To the reader: each result here is what a machine-learned model estimates the named functional would give, not a calculation or measurement. Some random noise has been added.

The ML-estimated r2SCAN data give the bulk-to-interface transfer energy (dopant energy at the best interface site minus that in the semiconductor) for the SrSi/Ge(001) heterointerface hosting one Mn atom in an interstitial position (remark: an idealized interface) as -2.1 eV.
For one Ru atom in an interstitial position placed at the Gd-on-SiGe(110) interface (remark: an idealized interface), the minimum segregation energy (interface minus semiconductor interior, at the most favourable site) expected from ML-estimated r2SCAN is about -5.1 eV.
The ML-estimated r2SCAN data give the segregation energy per dopant atom for the B_Si substitutional defect at the junction of Mo and Si(111) (remark: an idealized interface) as -0.6 eV.
The ML-estimated r2SCAN number for the bulk-to-interface segregation energy of one S atom in an interstitial position at the buried interface of amorphous TiO2-covered Si(001) (remark: an idealized interface; a learned potential made the glass) is about -2.07 eV.
[ML-estimated r2SCAN] The interface segregation energy (lowest-energy interface site minus semiconductor bulk site) for one Pd atom in an interstitial position at the plane of contact between Hf and Ge(001) (remark: an idealized interface) is -2.4 eV.
The ML-estimated r2SCAN functional places the segregation energy (minimum dopant energy over interface sites minus its energy within the semiconductor) for a single In atom replacing Si located at the Si(111)/Pd5In3 boundary (remark: an idealized interface) at about -1.8 eV.
The table lists the ML-estimated r2SCAN segregation energy (dopant energy at the best interface site minus that inside the semiconductor) for the Mo3Ge/Ge(110) heterointerface hosting substitutional Te (remark: an idealized interface) as -2.4 eV.
Method: ML-estimated r2SCAN; property: segregation energy (final minus initial energy as the dopant leaves the semiconductor interior for the best interface site); structure: vanadium at an interstitial site placed at the NbRh3-on-Si(001) interface (remark: an idealized interface); value: -2.4 eV.
When an interface between Cr and SiGe(001) containing Te substituting for Si (remark: an idealized interface) is treated with ML-estimated r2SCAN, the segregation energy (negative when the best interface site is more stable than a site inside the semiconductor) is -1.68 eV.
Result for substitutional Ge at an interface site in the TiOs (relaxed from COD 1537945)/Si(111) stack (remark: an idealized interface), ML-estimated r2SCAN level, segregation energy (final minus initial energy as the dopant leaves the semiconductor interior for the best interface site): about -0.23 eV.
For a single B interstitial at the Hf5Si3 (Mn5Si3 type)/SiGe(110) interface (remark: an idealized interface), the segregation energy (energy change on moving the dopant from inside the semiconductor to its most stable interface site) at the ML-estimated r2SCAN level of theory is -4.2 eV.
For C at an interstitial site at the interface that Si(001) forms with Sb (remark: an idealized interface), the segregation energy (best interface site versus semiconductor bulk, negative values favour pile-up) expected from ML-estimated r2SCAN is -1.1 eV.
When interstitial Zr at the plane of contact between Pd5In3 (relaxed from COD 1539292) and Si(111) (remark: an idealized interface) is treated with ML-estimated r2SCAN, the interfacial segregation energy is -2.50 eV.
The ML-estimated r2SCAN functional places the interface segregation energy for RhSn2 on Si(001) with an interstitial N atom at the interface (remark: an idealized interface) at -2.0 eV.
The ML-estimated r2SCAN number for the segregation energy (dopant energy at the best interface site minus that inside the semiconductor) of the C-on-Si substitution at the plane of contact between TaC (rock salt) and SiGe(110) (remark: an idealized interface) is about -2.0 eV.
Our ML-estimated r2SCAN estimate of the interface segregation energy (lowest-energy interface site minus semiconductor bulk site) for the Pt interstitial at the junction of Re (hcp) and Ge(001) (remark: an idealized interface) is -2.4 eV.
Question: For the Sc interstitial at the boundary between Si(001) and a film of ScNiGa2 (remark: an idealized interface), what is the dopant segregation energy (positive if the dopant prefers the semiconductor interior to every interface site) in ML-estimated r2SCAN? Answer: -2.4 eV.
